Surrogate-model predictions

Pmmn TaNi3(001) on Pnma Ni3B(010) by surrogate r2SCAN+rVV10 → work of separation per unit area 5.33 J/m^2
film of cubic YP(100) on hexagonal Ti(101̄0) by surrogate r2SCAN+rVV10 → work of separation per unit area 2.46 J/m^2
Fm-3m Ir(100) on Fm-3m Pb(111) by surrogate r2SCAN+rVV10 → work of separation per unit area 3.4 J/m^2
film of tetragonal Co₂B(101) on rhombohedral PtTe(0001) by surrogate r2SCAN+rVV10 → work of separation per unit area 1.69 J/m^2
film of cubic CeO₂(111) on cubic Tl₂PtCl₆(111) by surrogate r2SCAN+rVV10 → work of separation per unit area 0.52 J/m^2
Ti(0001) bonded to C-terminated ζ-Fe2N-structured W₂C(110) by surrogate r2SCAN+rVV10 (remark: this method has passed no lab check, and failed one on pairs that react) → interface separation energy 5.37 J/m^2
film of orthorhombic IrGe(001) on orthorhombic Ge₂ON₂(110) by surrogate r2SCAN+rVV10 (remark: this method failed a lab check: work of separation) → work of separation per unit area 2.25 J/m^2
NiAl(110) on Pd2Si(10−11) (Fe2P structure) by surrogate r2SCAN+rVV10 (remark: this method has passed no lab check, and failed one on pairs that react) → interface separation energy 2.95 J/m^2
film of cubic Li₂Te(110) on wolframite-type ZnWO₄(010) by surrogate r2SCAN+rVV10 → work of separation per unit area 0.54 J/m^2
film of γ-Ni(111) on cubic InAs(110) by surrogate r2SCAN+rVV10 (remark: this method failed a lab check: work of separation) → work of separation per unit area 2.06 J/m^2
film of tetragonal FePt(001) on bct In(110) by surrogate r2SCAN+rVV10 → work of separation per unit area 2.93 J/m^2
film of rhombohedral PdCoO₂(0001) on cubic CaS(100) by surrogate r2SCAN+rVV10 (remark: this method failed a lab check: work of separation) → work of separation per unit area 1.99 J/m^2